Surrogate-model predictions

{"compound": "Pnma CoB(001) on Pnma SrCaGe(100)", "method": "ML-predicted r²SCAN+rVV10", "remark": "this method failed a lab check: work of separation", "interface separation energy [J m⁻²]": 2}
{"compound": "hexagonal LaZn5(11-21)/CsCl-type YAg(110) stack", "method": "ML-predicted r²SCAN+rVV10", "interface separation energy [J m⁻²]": 2.28}
{"compound": "Fm-3m Ac(111) on P6/mmm YGa2(0001)", "method": "ML-predicted r²SCAN+rVV10", "interface separation energy [J m⁻²]": 2.82}
{"compound": "tetragonal Pt2Si(101)/tetragonal Ba2HfS4(001) stack", "method": "ML-predicted r²SCAN+rVV10", "remark": "this method failed a lab check: work of separation", "interface separation energy [J m⁻²]": 1.04}
{"compound": "cubic CuCl(110)/orthorhombic GeSe(001) stack", "method": "ML-predicted r²SCAN+rVV10", "interface separation energy [J m⁻²]": 0.4}
{"compound": "cubic GaAs(110)/cubic TiCoSb(100) stack", "method": "ML-predicted r²SCAN+rVV10", "interface separation energy [J m⁻²]": 1.45}
{"compound": "Fddd SrN6(113) on P3121 Se(10-10)", "method": "ML-predicted r²SCAN+rVV10", "interface separation energy [J m⁻²]": 0.22}
{"compound": "Pm-3m TmAu(110) on C2/m Nb2Se(001)", "method": "ML-predicted r²SCAN+rVV10", "interface separation energy [J m⁻²]": 1.8}
{"compound": "orthorhombic CoGe2(201)/B2 ThTe(110) stack", "method": "ML-predicted r²SCAN+rVV10", "interface separation energy [J m⁻²]": 2.02}
{"compound": "R-3m Sb(0001) on P-62m CaAgAs(0001)", "method": "ML-predicted r²SCAN+rVV10", "remark": "this method failed a lab check: work of separation", "interface separation energy [J m⁻²]": 0.54}
{"compound": "hexagonal Y5Ge3(0001)/cubic VH2(110) stack", "method": "ML-predicted r²SCAN+rVV10", "interface separation energy [J m⁻²]": 2.33}
{"compound": "α-Ti3SiC2(0001)/L12 NbRh3(111) stack", "method": "ML-predicted r²SCAN+rVV10", "interface separation energy [J m⁻²]": 5.12}
{"compound": "scheelite-type CaWO4(001)/cubic perovskite SrMnO3(100) stack", "method": "ML-predicted r²SCAN+rVV10", "interface separation energy [J m⁻²]": 1.73}
{"compound": "monoclinic Nb2Se(100)/face-centered cubic Pt(110) stack", "method": "ML-predicted r²SCAN+rVV10", "interface separation energy [J m⁻²]": 3.32}
{"compound": "P63/mmc AlTi4N3(0001) on Pnnm CuSe2(001)", "method": "ML-predicted r²SCAN+rVV10", "interface separation energy [J m⁻²]": 4.22}
{"compound": "B2 NdHg(111)/1T-PtTe2(0001) stack", "method": "ML-predicted r²SCAN+rVV10", "interface separation energy [J m⁻²]": 1.63}
{"compound": "cubic Mo3Ga(110)/trigonal MgBr2(0001) stack", "method": "ML-predicted r²SCAN+rVV10", "remark": "this method failed a lab check: work of separation", "interface separation energy [J m⁻²]": 0.51}
{"compound": "monoclinic As2Te3(201)/cubic GaSb(110) stack", "method": "ML-predicted r²SCAN+rVV10", "interface separation energy [J m⁻²]": 0.28}
{"compound": "CsCl-type TiRe(100)/cubic LaSe(100) stack", "method": "ML-predicted r²SCAN+rVV10", "interface separation energy [J m⁻²]": 2.47}
{"compound": "hexagonal Mg(0001)/rhombohedral Al2O3(0001) stack", "method": "ML-predicted r²SCAN+rVV10", "remark": "this method failed a lab check: work of separation", "interface separation energy [J m⁻²]": 1.22}
{"compound": "cubic CoSi(110)/delafossite PtCoO2(01-12) stack", "method": "ML-predicted r²SCAN+rVV10", "interface separation energy [J m⁻²]": 2.48}
{"compound": "cubic TaN(100)/rhombohedral KLaTe2(10-14) stack", "method": "ML-predicted r²SCAN+rVV10", "remark": "this method failed a lab check: work of separation", "interface separation energy [J m⁻²]": 1.01}
{"compound": "CaCu5-type YCo5(10-10)/trigonal NiTe2(0001) stack", "method": "ML-predicted r²SCAN+rVV10", "interface separation energy [J m⁻²]": 2.37}
{"compound": "face-centered cubic Al(111)/hexagonal KSnAs(10-10) stack", "method": "ML-predicted r²SCAN+rVV10", "remark": "this method failed a lab check: work of separation", "interface separation energy [J m⁻²]": 0.62}
{"compound": "C2/m Nb2Se(001) on Fm-3m LaH2(110)", "method": "ML-predicted r²SCAN+rVV10", "interface separation energy [J m⁻²]": 1.08}
{"compound": "MgCu2-type YPt2(111)/face-centered cubic Rh(110) stack", "method": "ML-predicted r²SCAN+rVV10", "interface separation energy [J m⁻²]": 4.42}
{"compound": "P42/nmc ZrO2(001) on R-3c PrAlO3(01-12)", "method": "ML-predicted r²SCAN+rVV10", "interface separation energy [J m⁻²]": 2.03}
{"compound": "Al(111)–tetragonal zirconia-type ZrO2(101) interface", "method": "ML-predicted r²SCAN+rVV10", "remark": "this method failed a lab check: a work of adhesion's change between two substrates", "work of interfacial separation per unit area [J m⁻²]": 1.02}
{"compound": "orthorhombic IrSi(101)/hexagonal Ru(0001) stack", "method": "ML-predicted r²SCAN+rVV10", "interface separation energy [J m⁻²]": 4.33}
{"compound": "α-Tl(0001)/orthorhombic SiS2(010) stack", "method": "ML-predicted r²SCAN+rVV10", "remark": "this method failed a lab check: work of separation", "interface separation energy [J m⁻²]": 0.26}
{"compound": "I4/mcm Zr2Ni(211) on Cmcm Fe3Al2Si4(001)", "method": "ML-predicted r²SCAN+rVV10", "interface separation energy [J m⁻²]": 4.4}
{"compound": "Pm-3m MgAu(110) on Fd-3m LuIr2(111)", "method": "ML-predicted r²SCAN+rVV10", "interface separation energy [J m⁻²]": 2.88}